Rough figures, taken from calculations and perturbed at random

approximate hybrid DFT (HSE06) run on θ-Al2O3, Si_Al–Hf_Al center finished: (2+/0) level relative to the valence band maximum = 4.94 eV
approximate hybrid DFT (HSE06) run on monoclinic HfO2, V_O–Sr_Hf center (remark: at or just beyond a band edge in HSE06) finished: (2−/3−) level relative to the valence band maximum = 5.18 eV